Properties predicted by machine learning (not simulated directly):

[ML-r2SCAN with HSE06's shift] a-Hf₀.₉₃La₀.₀₇O₁.₉₆ (remark: a learned potential made the glass; this method failed a lab check): predicted optical band gap (Tauc) = 5.50 eV
[ML-r2SCAN with HSE06's shift] amorphous Hf51Zr37Ta12 oxide (remark: a learned potential made the glass; this method failed a lab check): predicted optical band gap (Tauc) = 5.01 eV